ML estimates for possibly hypothetical materials (not simulated directly)

Calculations on Hf3Zr on amorphous ZrO2 with 2 O/nm² between them with ML-r2SCAN (remark: a learned potential made the glass) yield an unrelaxed W<sub>sep</sub> of 4.29 J/m2. Calculations on crystalline ReRu/amorphous hafnium oxide with ML-r2SCAN (remark: a learned potential made the glass) yield an unrelaxed W<sub>sep</sub> of 1.86 J/m2. With ML-r2SCAN, we obtain for crystalline ZrAlN2 on amorphous Al2O3 with 7 O/nm² between them (remark: a learned potential made the glass) an unrelaxed W<sub>sep</sub> of 4.40 J/m2. With ML-r2SCAN, we obtain for Cu<sub>3</sub>Hf/amorphous hafnium oxide, with 4.5 interfacial O atoms per nm² (remark: a learned potential made the glass) an unrelaxed W<sub>sep</sub> of 3.83 J/m2. With ML-r2SCAN, we obtain for BaSn on amorphous Al2O3 (remark: a learned potential made the glass) an unrelaxed W<sub>sep</sub> of 1.56 J/m2. With ML-r2SCAN, we obtain for largely disordered Zr<sub>3</sub>Ca/amorphous hafnium silicate (remark: a learned potential made the glass) an unrelaxed W<sub>sep</sub> of 3.38 J/m2. Calculations on PdSc/amorphous silica with ML-r2SCAN (remark: a learned potential made the glass) yield an unrelaxed W<sub>sep</sub> of 2.26 J/m2. Calculations on Ir<sub>3</sub>Rh/amorphous hafnium oxide with ML-r2SCAN (remark: a learned potential made the glass) yield an unrelaxed W<sub>sep</sub> of 1.81 J/m2. With ML-r2SCAN, we obtain for crystalline GaZr on amorphous HfO2 (remark: a learned potential made the glass) an unrelaxed W<sub>sep</sub> of 2.81 J/m2. With ML-r2SCAN, we obtain for largely disordered AlCu/amorphous zirconia, with 2 interfacial O atoms per nm² (remark: a learned potential made the glass) an unrelaxed W<sub>sep</sub> of 3.06 J/m2. Calculations on NiCa on amorphous Al2O3 with 2 O/nm² between them with ML-r2SCAN (remark: a learned potential made the glass) yield an unrelaxed W<sub>sep</sub> of 2.39 J/m2. Calculations on largely disordered Ta<sub>3</sub>Ba/amorphous silica with ML-r2SCAN (remark: a learned potential made the glass) yield an unrelaxed W<sub>sep</sub> of 2.96 J/m2. With ML-r2SCAN, we obtain for Ti3Pt on amorphous ZrO2 with 4.5 O/nm² between them (remark: a learned potential made the glass) an unrelaxed W<sub>sep</sub> of 4.18 J/m2. With ML-r2SCAN, we obtain for crystalline OsPbC<sub>2</sub>/amorphous hafnium oxide (remark: a learned potential made the glass) an unrelaxed W<sub>sep</sub> of 0.91 J/m2. With ML-r2SCAN, we obtain for Cu<sub>3</sub>Ru/amorphous hafnium silicate, with 4.5 interfacial O atoms per nm² (remark: a learned potential made the glass) an unrelaxed W<sub>sep</sub> of 1.64 J/m2. With ML-r2SCAN, we obtain for crystalline Rh<sub>3</sub>Nb/amorphous hafnium oxide (remark: a learned potential made the glass) an unrelaxed W<sub>sep</sub> of 2.75 J/m2. With ML-r2SCAN, we obtain for crystalline Mo<sub>3</sub>Fe/amorphous alumina, with 4.5 interfacial O atoms per nm² (remark: a learned potential made the glass) an unrelaxed W<sub>sep</sub> of 1.93 J/m2. With ML-r2SCAN, we obtain for crystalline Zr<sub>3</sub>AlC<sub>4</sub>/amorphous hafnium oxide, with 2 interfacial O atoms per nm² (remark: a learned potential made the glass) an unrelaxed W<sub>sep</sub> of 3.58 J/m2. With ML-r2SCAN, we obtain for Mo<sub>3</sub>Bi/amorphous hafnium oxide (remark: a learned potential made the glass) an unrelaxed W<sub>sep</sub> of 0.52 J/m2. Calculations on Cr<sub>3</sub>Ir/amorphous zirconia, with 7 interfacial O atoms per nm² with ML-r2SCAN (remark: a learned potential made the glass) yield an unrelaxed W<sub>sep</sub> of 2.74 J/m2. With ML-r2SCAN, we obtain for Hf<sub>3</sub>Lu/amorphous hafnium oxide (remark: a learned potential made the glass) an unrelaxed W<sub>sep</sub> of 3.83 J/m2. With ML-r2SCAN, we obtain for La<sub>3</sub>Be/amorphous silica (remark: a learned potential made the glass) an unrelaxed W<sub>sep</sub> of 2.90 J/m2. With ML-r2SCAN, we obtain for crystalline Zr3RuN4 on amorphous HfO2 (remark: a learned potential made the glass) an unrelaxed W<sub>sep</sub> of 2.40 J/m2. Calculations on crystalline Nb3YC4 on amorphous ZrO2 with 2 O/nm² between them with ML-r2SCAN (remark: a learned potential made the glass) yield an unrelaxed W<sub>sep</sub> of 3.83 J/m2.